formula  symmetry  theory  lowest plasma frequency [eV]
tetragonal Ti$_{6}$Pd$_{2}$Pt$_{3}$Au  P4/mmm, no. 123  ML-r²SCAN  4.08
trigonal SmTa$_{26}$BC$_{26}$  P$\bar{3}$m1, no. 164  ML-r²SCAN  4.20
monoclinic Ca$_{3}$ScZr$_{2}$Sb$_{6}$  C2/m, no. 12  ML-r²SCAN  2.10
hexagonal Ti$_{5}$Sb$_{3}$S  P6$_{3}$/mcm, no. 193  ML-r²SCAN  2.09